ML-r²SCAN predicts that Gd and Sr on each other's sites in Sr2GdTa3O11 (Immm) (charge: 0) has a swap energy ΔE_swap for two nearby atoms of 0.30 eV.

ML-r²SCAN predicts that paired Sc-on-Ir and Ir-on-Sc antisites in ScIr (#221) (charge: 0) has a swap energy ΔE_swap for two nearby atoms of 4.51 eV.

ML-r²SCAN gives paired Rh-on-Nb and Nb-on-Rh antisites in NbRhTe₂ (#11) (charge: 0) a swap energy ΔE_swap for two nearby atoms of 2.05 eV.

ML-r²SCAN predicts that Pd and V on each other's sites in VPd3 (Pm-3m) (charge: 0) has a swap energy ΔE_swap for two nearby atoms of 0.29 eV.

ML-r²SCAN predicts that paired N-on-Ni and Ni-on-N antisites in Ir₃Ni₂CoAl₈N₂ (#65) (charge: 0) has a swap energy ΔE_swap for two nearby atoms of 4.05 eV.

ML-r²SCAN+rVV10 gives paired Mg-on-Be and Be-on-Mg antisites in In₄Be₂₁Mg₁₅As₂₅P₃ (#5) (charge: 0) a swap energy ΔE_swap for two nearby atoms of -0.05 eV.

ML-r²SCAN gives paired Sr-on-Te and Te-on-Sr antisites in Sr₅Ba₅Te₆S₄ (#6) (charge: 0) a swap energy ΔE_swap for two nearby atoms of 6.44 eV.

ML-r²SCAN predicts that paired Ir-on-Pd and Pd-on-Ir antisites in Ir₂Pd₂Ho (#139) (charge: 0) has a swap energy ΔE_swap for two nearby atoms of 0.19 eV.